Estimates from a network trained on simulations for possibly hypothetical materials (not simulated directly)

Within ML-r²SCAN+rVV10, the X₁-La₂SiO₅ (100)/cubic RbAu (110) interface (remark: this method failed a lab check) is found to have a work of interfacial separation of 0.79 J/m2.